Values estimated by a neural network for materials that may not exist (not first-principles results):

Within ML-r²SCAN, hexagonal CrSc2Si6 (space group #191) is found to have an elastic constant C13 of 49 GPa.